According to ML-r2SCAN meta-GGA, the (21-30) surface of SrY12O19 in #186 has an ionization potential of 4.73 eV.
At the ML-r2SCAN meta-GGA level, the (010) surface of C2H4ONF in #2 shows an ionization potential of 6.47 eV.